Surrogate-model predictions

With ML-predicted r2SCAN+rVV10, we obtain for P6/mmm YCu5(0001) on I4/mcm CuAl2(110) a work of separation (WoS) of 3.5 J m-2.
With ML-predicted r2SCAN+rVV10, we obtain for Cmcm TaB(001) on I4/mmm Pt2Si(101) a work of separation (WoS) of 3.6 J m-2.
With ML-predicted r2SCAN+rVV10, we obtain for P42/mnm MoO2(101) on R-3m Bi4Se3(0001) a work of separation (WoS) of 0.7 J m-2.
With ML-predicted r2SCAN+rVV10, we obtain for hexagonal WC(10-11) on top of TaN(10-11) [P-6m2] a work of separation (WoS) of 6.7 J m-2.
Calculations on AlB2-type ThNi2(10-10) on top of cubic Cs2PbCl6(110) with ML-predicted r2SCAN+rVV10 (remark: this method failed a lab check: work of separation) yield a work of separation (WoS) of 1.8 J m-2.
With ML-predicted r2SCAN+rVV10, we obtain for hexagonal Ti2GaC(0001) on top of body-centered tetragonal In(110) a work of separation (WoS) of 3 J m-2.
With ML-predicted r2SCAN+rVV10, we obtain for Fm-3m DyH2(110) on Ama2 Sr2SnS4(100) (remark: this method failed a lab check: work of separation) a work of separation (WoS) of 1 J m-2.
With ML-predicted r2SCAN+rVV10, we obtain for R-3m Bi(01-12) on I4/mcm W2B(101) a work of separation (WoS) of 2.4 J m-2.
With ML-predicted r2SCAN+rVV10, we obtain for hexagonal Dy(10-10) on top of hexagonal NbSe2(0001) a work of separation (WoS) of 2.5 J m-2.
With ML-predicted r2SCAN+rVV10, we obtain for P63mc InN(10-10) on I41/a CaMoO4(001) a work of separation (WoS) of 0.8 J m-2.
With ML-predicted r2SCAN+rVV10, we obtain for cubic TaN(100) on top of cubic ZrO2(111) (remark: this method failed a lab check: work of separation) a work of separation (WoS) of 1.7 J m-2.
With ML-predicted r2SCAN+rVV10, we obtain for P-31c Ti6O(10-10) on Pm-3n Mo3Si(100) a work of separation (WoS) of 4.9 J m-2.